These calculated values have been blurred a little, so none is exact

formula & case & method & (+/3+) charge transition level above the VBM [eV] \\
\hline
β-gallium oxide & C–Fe complex (C(O)–Fe(Ga)) & approximate DFT-HSE06 & 2.37 \\